Machine-learning estimates, not calculations

Q: What does ML-predicted HSE06 give for substitutional zirconium on the hafnium sublattice paired with an extra, interstitial cobalt atom in ferroelectric orthorhombic HfO2?
A: The binding energy (positive if they attract) (Zr_Hf(-1) + Co_i(-1) → Zr_Hf–Co_i(-2)) is 0.26 eV.

Q: What does ML-HSE06 give for Ge on In's site next to interstitial Co in bixbyite In2O3?
A: The E_B (neutral) is -0.16 eV.

Task: estimate the estimated HSE06 result for the As_C-N_i complex in 4H-SiC.
Answer: binding energy of the complex formed via As_C(+1) + N_i(0) → As_C–N_i(+1) -0.49 eV

Q: What does ML-predicted HSE06 give for P on the Al site paired with Y on the Al site in α-Al2O3 in R-3c?
A: The energy released by the reaction P_Al(-4) + Y_Al(0) → P_Al–Y_Al(-4) is 1.05 eV.

Task: estimate the ML-HSE06 result for a complex of substitutional magnesium on the zirconium sublattice and yttrium on the zirconium site in monoclinic ZrO2 in P21/c.
Answer: neutral-state association energy 0.94 eV

Q: What does ML-HSE06 give for the O vacancy beside Cl on the O site in rutile SnO2?
A: The fixed-charge binding energy for Cl_O(+1) + v_O(+2) → Cl_O–v_O(+3) is -0.37 eV.

Q: What does ML-predicted HSE06 give for the first-neighbour pair formed by interstitial O and a single Se atom replacing As in zinc-blende GaAs in F-43m?
A: The binding energy (positive if they attract) (Fermi level at the conduction band's bottom) is 0.11 eV.

Task: estimate the surrogate HSE06 result for the nearest-neighbour configuration of a single B atom replacing C and the O interstitial in C in Fd-3m.
Answer: binding energy (positive if they attract) (B_C(-1) + O_i(0) → B_C–O_i(-1)) 0.28 eV

Q: What does estimated HSE06 give for Sr on In's site next to Zn on Ga's site in CuAu-I ordered InGaAs2 (an ordered alloy)?
A: The neutral binding energy is -0.01 eV.

Task: estimate the ML-HSE06 result for the Nb_Ga substitutional defect and the Ga vacancy side by side in wurtzite GaN.
Answer: binding energy (attraction positive) for Nb_Ga(+1) + v_Ga(-3) → Nb_Ga–v_Ga(-2) 2.23 eV

Q: What does estimated HSE06 give for Si on Ga's site next to interstitial Ni in β-Ga2O3?
A: The pair binding energy at total charge +2 is -0.49 eV.

Q: What does surrogate HSE06 give for the nearest-neighbour configuration of one Al atom in place of a host Si atom and Sn occupying one Si site in beta-Si3N4?
A: The binding energy of the complex formed via Al_Si(0) + Sn_Si(0) → Al_Si–Sn_Si(0) is 0 eV.

Task: estimate the ML-estimated HSE06 result for B occupying one Si site with one Au atom in place of a host Si atom as its nearest neighbour in SiGe, ordered as zinc blende (the real alloy is random).
Answer: binding energy (positive if they attract) (Au_Si(0) + B_Si(-1) + 2 h⁺ → Au_Si–B_Si(+1)) 0.24 eV

Task: estimate the ML-HSE06 result for beryllium at a zinc site paired with sulfur substituting for oxygen in wurtzite ZnO.
Answer: binding energy associated with Be_Zn(0) + S_O(+2) → Be_Zn–S_O(+2) 0.67 eV

Q: What does ML-HSE06 give for the Li_i-O_i pair in cuprite Cu2O?
A: The binding energy of the complex formed via Li_i(+1) + O_i(-1) → Li_i–O_i(0) is 1 eV.

Task: estimate the estimated HSE06 result for Mn on Al's site next to Sn on Al's site in wurtzite AlN in P63mc.
Answer: binding energy (positive if they attract) (Mn_Al(-1) + Sn_Al(-1) → Mn_Al–Sn_Al(-2)) -0.21 eV

Q: What does estimated HSE06 give for F on O's site next to interstitial Co in fluorite CeO2?
A: The defect-pair binding energy for F_O(+1) + Co_i(+1) → F_O–Co_i(+2) is 0.06 eV.

Q: What does ML-HSE06 give for the nearest-neighbour pair of the Pt-on-Si substitution and a single Ge atom replacing Si in diamond cubic Si?
A: The binding energy at E_F = mid-gap is 0.1 eV.

Q: What does surrogate HSE06 give for the 1NN complex of the Be_i defect with the O vacancy in litharge-type SnO?
A: The binding energy evaluated at the conduction band's bottom is 0.96 eV.

Task: estimate the ML-HSE06 result for the Li-on-B substitution in the first coordination shell of F substituting for N in bulk hexagonal BN.
Answer: charge-conserving binding energy for F_N(+2) + Li_B(-2) → F_N–Li_B(0) 5.77 eV

Task: estimate the ML-estimated HSE06 result for the 1NN complex of one Ge atom in place of a host W atom with a vacancy left by a missing Se atom in bulk 2H-WSe2.
Answer: binding energy, neutral complex from neutral partners 0.49 eV

Task: estimate the surrogate HSE06 result for Sn on Si's site next to a vacancy of O in alpha-quartz SiO2.
Answer: binding energy (positive if they attract) (between neutral defects) 1.89 eV